These calculated values have been blurred a little, so none is exact.

Within the approximate DFT-r2SCAN approximation, the lowest energy found relative to the nearest-neighbour configuration for defects 4.05 Å apart in charge state -3 for the complex formed by magnesium on the zirconium site and nitrogen on the oxygen site in monoclinic O2Zr takes the value -0.15 eV.
The approximate r2SCAN (VASP, relaxed, spin orbit: False) result for the ΔΦBn of B for Si in plane 3 (site 1, with 4 Si as neighbours) at a contact of amorphous Hf0.50Si0.50 on Si, sample 3 is 0.4 eV.
According to approximate HSE06+SOC, the ΔEv (AlAs0.6875P0.3125 relative to In0.625Al0.375P) for the junction between AlAs1−xPx (x = 0.3125) and InxAl1−xP (x = 0.625) (substrate: GaAs(110)) equals -0.33 eV.
If approximate DFT-r2SCAN is used for migration of the potassium interstitial in Ge (charge state +1), the resulting 3D migration barrier is about 1.3 eV.
For phosphorene on SiH (remark: this method failed a lab check: barrier for holes), the ΔEv (SiH relative to phosphorene) at the approximate r2SCAN+rVV10 with HSE06 band edges level of theory is -0.09 eV.
With exchange and correlation described by approximate DFT-HSE06, the interface segregation energy E_seg with respect to bulk Ge for selenium replacing germanium or silicon at the interface of Si0.5Ge0.5 grown on (001)-oriented germanium (1.55×10¹⁴ atoms/cm²) (remark: the alloy is an ordered stand-in) is -0.22 eV.
This section concerns Mg_Al, Mg_Ga or Mg_In at the In0.5Al0.5As/In0.5Ga0.5As(001) interface (0.72×10¹⁴ atoms/cm²), whose segregation energy from bulk In0.5Ga0.5As in approximate DFT-r2SCAN is 0.0 eV.
With approximate DFT-HSE06, the (2+/0) thermodynamic transition level below the conduction band edge for O vacancy in ZrSiO4 (I41/amd) is about 3.7 eV.
Approximate DFT-HSE06 predicts the (-/3-) thermodynamic transition level above the valence band edge for the complex formed by carbon on the oxygen site and silicon on the aluminum site in alpha-Al2O3 (R-3c, rhombohedral) to be about 7.8 eV.
We report the approximate r2SCAN (Ansatz, on VASP's structure, k points: 4) dopant segregation energy referenced to the bulk for substitutional Sn on Si site 2 (2 Ti and 2 Si neighbors) in layer 1 of the a-Ti0.50Si0.50/Si interface (sample 10) as about -1.04 eV.
Evaluating the work of separation W_sep without relaxation for Y3Zr/a-Al2O3 (remark: a learned potential made the glass) with approximate DFT-r2SCAN gives about 3.66 J/m².
In approximate DFT-HSE06, the (0/2-) thermodynamic transition level below the conduction band edge associated with the complex formed by boron on the silicon site and a vacancy on the nitrogen sublattice in sinoite (N2OSi2) (remark: B_Si–v_N can rearrange into a lower defect) is 1.51 eV.
For migration of the Ta_Sn–V_Sn pair in rutile O2Sn (charge state -3), the upper-bound estimate of the three-dimensional migration energy barrier at the approximate DFT-r2SCAN level of theory is about 4.9 eV.
The approximate HSE06+SOC value of the ΔEc (CdSe0.4375Te0.5625 relative to MgTe) for the junction between MgTe and CdSe1−xTex (x = 0.5625) (substrate: CdTe(001)) is -1.33 eV.
Evaluating the binding energy of the complex ((Ga_Al–Zn_Al)′ formed from Ga_Al× + Zn_Al′, positive means attraction) for the complex formed by gallium on the aluminum site and zinc on the aluminum site in AlN with approximate PBE0 gives about 0.2 eV.
The approximate r2SCAN+rVV10 with HSE06 band edges result for the ΔEc (BiBrTe relative to WSe2) of 1L-BiBrTe/1L-WSe2 is -0.78 eV.
